Approximate values from a learned model for materials that may not exist.

Q: What does ML-r2SCAN give for Bi4Ni2Zn5 (R32)?
A: The plasma energy is 3.6 eV.

Q: What does ML-BEEF-vdW, on RPBE's structures give for the (001) surface of LaFe2Si2C (I4/mmm)?
A: The BEEF-vdW hydrogen adsorption energy E_ads is -0.3 eV.

Q: What does ML-HSE06 + spin-orbit coupling give for an InAs/Cd0.875Mg0.125S0.8125Se0.1875 heterostructure on a (110) GaSb substrate (remark: this method failed a lab check)?
A: The conduction band discontinuity ΔE_c (positive if higher in Cd0.875Mg0.125S0.8125Se0.1875) is 0.4 eV.

Q: What does ML-HSE06 + spin-orbit coupling give for Al0.5Ga0.5As/In0.3125Ga0.6875P on InP(001) (remark: this method failed a lab check)?
A: The valence band discontinuity ΔE_v (positive if higher in Al0.5Ga0.5As) is 0.1 eV.

Q: What does ML-r²SCAN+rVV10 with HSE06 band edges give for hexagonal WN(0001) on orthorhombic Sr2Sn(001) (remark: this method failed a lab check)?
A: The E_c − E_F at the interface is 0.4 eV.

Task: estimate the ML-r2SCAN result for the (0 4 1) LuNO4Sn2 surface (Cmcm).
Answer: VBM depth below vacuum 5.7 eV

Task: estimate the ML-r2SCAN result for Co4Ga3Mn (P4/mmm).
Answer: intrinsic resistivity at 300 K 17 uOhm cm

Task: estimate the ML-r2SCAN result for Al2N4Sr3 (P2_1/c).
Answer: electron effective mass 0.3 mₑ

Task: estimate the ML-r2SCAN result for a neutral Mg vacancy in Mg2Ti6Zn (I4/mmm) (Mg-rich).
Answer: energy of formation 1.7 eV

Q: What does ML-r2SCAN give for Ag3As (Pmmn)?
A: The bulk elastic modulus is 88 GPa.

Q: What does ML-r²SCAN+rVV10 give for a-Al0.39Zr0.39Ta0.22O1.915 (remark: a learned potential made the glass)?
A: The elastic modulus (E) is 132 GPa.

Q: What does ML-r²SCAN+rVV10 give for a-Si0.73Ta0.27O2.135 (remark: a learned potential made the glass)?
A: The elastic modulus (E) is 68 GPa.